Q: What does ML-rev-vdW-DF2 give for HgTaIn2 (P63/mmc)?
A: The enthalpy of formation is 0.1 eV/atom.

Task: estimate the ML-DFT-r2SCAN result for CuSi17As3 (Pm).
Answer: enthalpy of formation 0.0 eV/atom

Task: estimate the ML-r2SCAN+rVV10 result for Gd2H2I3Cl (No. 156).
Answer: enthalpy of formation -1.5 eV/atom

Q: What does ML-DFT-r2SCAN give for Hf4HAsP2 (No. 187)?
A: The enthalpy of formation is -1.2 eV/atom.